Surrogate-model predictions

estimated HSE06 predicts that the gallium-gallium pair (Ga(Cu)–Ga(Cu)) in cuprite Cu2O has a binding energy (Ga(Cu)^+ + Ga(Cu)^+ ⇌ (Ga(Cu)-Ga(Cu))^2+, isolated defects minus complex) of -0.14 eV. ML-HSE06 gives the zirconium-iodine pair (Zr(Ga)–I(O)) in beta-Ga2O3 (space group C2/m) a binding energy (Fermi energy at the conduction band edge, isolated defects minus complex) of -0.68 eV.